Properties predicted by machine learning for known or invented materials (not first-principles results)

1. CsGeClF₂ (P2₁/m, No. 11), (101̄) surface: ML-r²SCAN+rVV10 ionization energy 5.73 eV
2. MgHoRhO4 (Imma), (110) surface: ML-r²SCAN+U (remark: 4f levels left out) ionization energy 4.19 eV
3. Rb₄MgF₆ (R3̄c, No. 167), (101̄4) surface: ML-r²SCAN+rVV10 ionization energy 5.86 eV
4. Ra₂Nb₂O₇ (Fd3̄m, No. 227), (110) surface: ML-DFT (r2SCAN) ionization energy 4.42 eV
5. Tl2CeO3 (C2/m), (20-5) surface: ML-DFT (r2SCAN) ionization energy 4.93 eV
6. GaNb₃O₉ (C2/c, No. 15), (010) surface: ML-DFT (r2SCAN) ionization energy 8.19 eV
7. LiAcO₂ (R3̄m, No. 166), (0001) surface: ML-DFT (r2SCAN) ionization energy 4.19 eV
8. MnTl8Zn3Te8 (Cm), (021) surface: ML-r²SCAN+rVV10 ionization energy 4.51 eV
9. K₂In(HPO₄)(PO₄) (P2₁, No. 4), (001) surface: ML-DFT (r2SCAN) ionization energy 6.20 eV
10. Al₂InAs₃ (R3, No. 146), (011̄2) surface: ML-r²SCAN+rVV10 ionization energy 5.51 eV
11. MgCd₂S₃ (Cm, No. 8), (512̄) surface: ML-r²SCAN+rVV10 ionization energy 6.49 eV
12. TlSn6BiTe9PbS3 (P-1), (111) surface: ML-DFT (r2SCAN) ionization energy 4.86 eV
13. Cs₃Sr₂F₇ (I4/mmm, No. 139), (116) surface: ML-DFT (r2SCAN) ionization energy 6.21 eV
14. PuHBrCl (R3m, No. 160), (0001) surface: ML-r²SCAN+rVV10 ionization energy 5.14 eV
15. RaLa₄Si₃O₁₃ (P2₁/m, No. 11), (010) surface: ML-DFT (r2SCAN) ionization energy 5.61 eV
16. AgMg₂GaS₄ (I4̄2m, No. 121), (102) surface: ML-DFT (r2SCAN) ionization energy 5.95 eV
17. SrSnO₃ (C2/m, No. 12), (101̄) surface: ML-DFT (r2SCAN) ionization energy 5.55 eV
18. Fr2AgPS4 (P-1), (001) surface: ML-DFT (r2SCAN) ionization energy 4.20 eV
19. CaMg(CO₃)₂ (R3̄, No. 148), (101̄4) surface: ML-DFT (r2SCAN) ionization energy 6.63 eV
20. Sr2H3(OH) (P21/m), (10-1) surface: ML-r²SCAN+rVV10 ionization energy 4.56 eV
21. NiMn₅O₁₂ (C2/m, No. 12), (112̄) surface: ML-DFT (r2SCAN) ionization energy 6.85 eV
22. AlAsTe (P2₁3, No. 198), (111) surface: ML-DFT (r2SCAN) ionization energy 5.16 eV
23. K₄Ge₂Si₃O₁₂ (R3̄c, No. 167), (101̄1) surface: ML-r²SCAN+rVV10 ionization energy 4.89 eV
24. UVO₃(SbO₄)(SeO₄) (P1̄, No. 2), (001) surface: ML-r²SCAN+D4 ionization energy 8.91 eV
25. MgZnSeS (R3m, No. 160), (011̄8) surface: ML-DFT (r2SCAN) ionization energy 6.12 eV
26. Sb2Te3 (C2/m), (11-2) surface: ML-DFT (r2SCAN) ionization energy 4.93 eV
27. Ti₂SnO₅ (Pmmn, No. 59), (001) surface: ML-DFT (r2SCAN) ionization energy 5.09 eV
28. Sr2Be3N3F (Cmce), (100) surface: ML-DFT (r2SCAN) ionization energy 3.14 eV
29. hilgardite-type Pb₂B₅O₉I, (010) surface: ML-DFT (r2SCAN) ionization energy 6.52 eV
30. LiSn₂I₅ (Cmcm, No. 63), (110) surface: ML-DFT (r2SCAN) ionization energy 5.96 eV
31. Ba3PbCl8 (I4/mmm), (100) surface: ML-r²SCAN+rVV10 ionization energy 7.14 eV
32. Ca₂CdN₂ (I4/mmm, No. 139), (110) surface: ML-DFT (r2SCAN) ionization energy 3.67 eV